Formula, Space group, Case, Functional, Remark, Result
non-crystalline Al₀.₅₇Nb₀.₄₃O₁.₉₃, -, -, ML-r²SCAN+rVV10, a learned potential made the glass, density ρ 3.97 g cm⁻³
W₃MnCo₄Al₄, Pm, (102̄)-oriented surface, ML-r²SCAN, -, γ_surf 2.66 J/m2
La₆Ir₃In, P6₃mc, -, ML-r²SCAN, -, plasma energy 1.60 eV
Ag5In2Ga2, C2/m, (100) surface, ML-r²SCAN, -, γ_surf 0.63 J/m2
"non-crystalline SiH (atomic ratio Si:H = 79:21, mass density 2.146 g cm⁻³)", -, -, ML-r²SCAN, a learned potential made the glass, static relative permittivity 13.8
MgHf2O(PO4)2, Pnma, -, ML-r²SCAN+U, -, hole mass 4.0 m_0
1L-WSSe (Se side down) on a HfN(100) electrode, -, -, ML-r²SCAN+rVV10 with HSE06 band edges, this method failed a lab check, n-type Schottky barrier height 0.36 eV
cubic ZrRu(110) contact on hexagonal BeO(101̄0), -, -, ML-r²SCAN+rVV10 with HSE06 band edges, this method failed a lab check, n-type Schottky barrier height 4.74 eV
Sb₂O₃, Pccn, "Hᵢ, at the chemical potential limit most favorable to the defect", ML-r²SCAN with HSE06 band edges, further charges may be stable, formation energy (EF = Eg/2) 0.72 eV
Li3Ni2H12Pt2, Im-3m, -, ML-r²SCAN, -, formation energy per atom -0.23 eV per atom
Ca2As2O7, Cmc21, (010) surface, ML-r²SCAN, -, ionization potential 7.28 eV
AgZn/6H-SiC(0001̄), -, -, ML-r²SCAN with HSE06 band edges, this method failed a lab check, n-type Schottky barrier height 2.59 eV
ZrIrZn, Pnma, -, ML-r²SCAN, -, G 41.4 GPa
LaAl₄C₃N, P1̄, calculated at 300 K, ML-r²SCAN, -, kL (no isotope scattering) 8.6 W/m·K
HgScHf2C2, P63/mmc, -, ML-r²SCAN, -, estimated energy band gap 0.00 eV
"Cd₀.₃₁₂₅Mg₀.₆₈₇₅S₀.₈₁₂₅Se₀.₁₈₇₅–In₀.₁₂₅Al₀.₁₂₅Ga₀.₇₅As₀.₉₃₇₅Sb₀.₀₆₂₅ heterointerface, strained to GaAs (001)", -, -, ML-HSE06+SOC, this method failed a lab check, conduction band offset (second layer relative to the first layer) -0.09 eV
Nb2Mn3Fe, R-3m, (0001) surface, ML-r²SCAN+rVV10, -, γ_surf 2.96 J/m2
NbC/ZnO(0001), -, -, ML-r²SCAN, -, interfacial energy per unit area (γ_int) -1.58 J/m2
ScRh2IrB, P4/mmm, -, ML-r²SCAN, -, bulk modulus 228 GPa
ordered Sr₀.₁₂₅Ca₀.₈₇₅Tl₂Se₂, P3̄m1, calculated at 300 K, ML-r²SCAN+rVV10, -, kL (no isotope scattering) 0.72 W/m·K
ordered Mg₀.₂Cd₀.₈Se, I4̄, N_Se, ML-HSE, further charges may be stable, acceptor level (0/-1) above Ev 0.26 eV
Sr₂O(CN₂), R3̄m, Si_N, ML-r²SCAN with HSE06 band edges, further charges may be stable, acceptor level (0/-1) above Ev 2.55 eV
Hf3N4, I-43d, O on N's site, ML-r²SCAN with HSE06 band edges, further charges may be stable, donor level (+1/0) above Ev 1.92 eV
CuGa₅N₈, F4̄3m, (100)-oriented surface, an ML model of the study of adsorption in HSE06+D4 (starting from r²SCAN+rVV10's structures), -, O adsorption energy (HSE06+D4) 1.53 eV